compound; symmetry; system; functional; defect formation energy E_form of a closely spaced antisite pair [eV]
In₃O₆Y; R3̄, No. 148; Y–In antisite pair, charge: 0; ML-DFT (r2SCAN); 0.22
C₄H₇NO₅; P2₁2₁2₁, No. 19; H–N antisite pair, charge: 0; ML-DFT (r2SCAN); 1.27
FPt₂; Fd3̄m, No. 227; Pt–F antisite pair, charge: 0; ML-DFT (r2SCAN); 1.24
ordered Mg₀.₅Zn₂.₅Ni₂; P4/mmm, No. 123; Mg–Zn antisite pair, charge: 0; ML-DFT (r2SCAN); 0.09
InSc₂Y; Immm, No. 71; In–Y antisite pair, charge: 0; ML-DFT (r2SCAN); 1.26
TiNiPd2; P63/mmc; Ni and Pd on each other's sites, charge: 0; ML-DFT (r2SCAN); 0.19
B₃Li₆O₉Y; P2₁/c, No. 14; Y–Li antisite pair, charge: 0; ML-DFT (r2SCAN); 2.08
GeNV₂; P6₃/mmc, No. 194; Ge–V antisite pair, charge: 0; ML-DFT (r2SCAN); 3.79
In2Cr3O12; R-3; In and Cr on each other's sites, charge: 0; ML-DFT (r2SCAN); 4.26
CaIO₆Rh; P3̄1c, No. 163; Rh–I antisite pair, charge: 0; ML-DFT (r2SCAN); 2.29
Hf₅In₃Sn; P6₃/mcm, No. 193; Sn–In antisite pair, charge: 0; ML-DFT (r2SCAN); 0.44
Au₃NiPd₄Zn₇; Ama2, No. 40; Pd–Zn antisite pair, charge: 0; ML-DFT (r2SCAN); 0.39